Ca2PdGa5 (space group Cmcm), (001) surface / ML-GGA-PBEsol / surface energy per unit area 0.97 J m-2
K3HfF7 (space group P1) / ML-HSE06 hybrid DFT / high-frequency relative permittivity 1.95
Sc2O3 (space group Ia-3), point defect V_O / ML-r2SCAN with HSE06 band edges (remark: further charges may be stable) / charge-state transition level (0/+) referenced to the VBM 4.13 eV
Mo (space group Im-3m), Mo migration by the vacancy mechanism, path: the easiest / ML-r2SCAN on a learned potential's paths / activation barrier for hopping 1.42 eV